Estimated by a model fitted to DFT

Cmc21 Bi2GeO5(100) on R-3m CdCN2(11-20); ML-r2SCAN+rVV10; work of separation (WoS) 1.23 J/m^2